Estimates, from a fitted model

# ML-estimated volume per atom V₀ [Å³]
SrNbRb4W3, 39.2
monoclinic KGa2P5O16 [#7], 13.28
Cs2Hg(GeSe3)2, 32.1
cubic Zn2FeCrO6 [#225], 11.03
K2RuI3Cl3O5, 22.9
triclinic Br4CuH8N2O10 [#2], 12.96
BaNb2Bi2O9, 13.96
CoC19S2I4ClO4, 20.4
SrGa2B12As4, 12.36
monoclinic Ba2K5Si4O13F [#11], 16.17
TmH4Cl3O11, 12.37
LaHBi2Se4, 25.7
TiVSi, 14.50
AgH4C7BrN, 12.61
Zn2FeCu, 13.02
Ag4Cs3DyP2S10, 25.8